Learned estimates of DFT results for known or invented materials:

Task: estimate the ML-r²SCAN result for the (010) surface of Zn3Te2Se (space group Cc).
Answer: ionization potential 5.58 eV

Task: estimate the ML-r²SCAN result for lanthanum fluoride sulfide (space group P6<sub>3</sub>/mmc, #194) (remark: without LO-TO splitting).
Answer: highest zone-center phonon 348 cm-1

Q: What does ML-r2SCAN with HSE06's shift give for a-Hf<sub>0.68</sub>Al<sub>0.2</sub>B<sub>0.12</sub>O<sub>1.84</sub> (remark: a learned potential made the glass; this method failed a lab check)?
A: The estimated Tauc gap is 5.63 eV.

Q: What does ML-r²SCAN give for NiZn on 3C-SiC(001)?
A: The interface energy is 1.47 J/m².

Q: What does ML-r2SCAN+rVV10 give for a-Hf<sub>0.6</sub>Ta<sub>0.33</sub>Ti<sub>0.07</sub>O<sub>2.17</sub> (remark: a learned potential made the glass)?
A: The formation energy is -3.46 eV/atom.

Q: What does ML-r²SCAN give for magnesium cyanamide (space group P-4m2, #115)?
A: The mean lattice thermal conductivity with one isotope of each element at 300 K by the Boltzmann equation in r2SCAN is 22.2 W/(m K).

Q: What does ML-r2SCAN+U+rVV10 and HSE06 give for RbTlNpBr6 (space group P-31c)?
A: The static dielectric constant is 6.8.

Task: estimate the ML-r2SCAN+rVV10 result for the (1-10) surface of RbSmAlSF5 (space group P-1).
Answer: surface energy 0.57 J/m2

Task: estimate the ML-r2SCAN with HSE06 band edges result for ScRh<sub>3</sub> in contact with Ge(100) (remark: this method failed a lab check).
Answer: electron barrier 0.51 eV

Q: What does ML-r²SCAN give for Y<sub>2</sub>ScAl<sub>6</sub>GaRh<sub>4</sub> (space group P4/mmm, #123)?
A: The bulk modulus is 120 GPa.

Q: What does ML-r²SCAN give for MgSn<sub>2</sub>O<sub>5</sub> (space group P-1, #2)?
A: The static dielectric constant is 11.8.

Q: What does ML-r²SCAN give for a GeAs<sub>2</sub>Te<sub>4</sub>(10-14) slab (space group R-3m, #166)?
A: The ionization potential is 4.80 eV.

Task: estimate the ML model of a dielectric-dependent hybrid+SOC result for a β-In<sub>0.5</sub>Al<sub>0.5</sub>GaO<sub>3</sub>/β-Ga<sub>1.75</sub>In<sub>0.25</sub>O<sub>3</sub> heterostructure grown on β-In<sub>2</sub>O<sub>3</sub>(001) (remark: this method failed a lab check).
Answer: electron barrier from the first layer into the second -0.26 eV

Q: What does ML-r²SCAN give for Ge as a dilute alloying solute in manganese metal (space group P4<sub>1</sub>32, #213)?
A: The heat of solution from its element is -0.59 eV.

Q: What does ML-r2SCAN+rVV10 give for La(111)/TaN(001) (rock salt structure) (remark: this method failed a lab check)?
A: The work of separation is 2.37 J/m².

Q: What does ML-r2SCAN+rVV10 give for CsRbAu<sub>4</sub>P<sub>2</sub> (space group I-4m2, #119)?
A: The hole mass is 0.58 m_e.